Compound  Theory  Remark  Work of separation [J/m²]
Ti4O5(101) (I4/m) on a Zr(0001) (P63/mmc) substrate  ML-r²SCAN+rVV10  this method failed a lab check  3.52
Pm-3m FeRh(110) on P-3m1 CaMg2N2(0001)  ML-r²SCAN+rVV10  this method failed a lab check  1.58
Dy2O3(110) (Ia-3) on a Tb(10-11) (P63/mmc) substrate  ML-r²SCAN+rVV10  this method failed a lab check  2.18
Tc(0001) (P63/mmc) on a MgBr2(0001) (P-3m1) substrate  ML-r²SCAN+rVV10  this method failed a lab check  0.37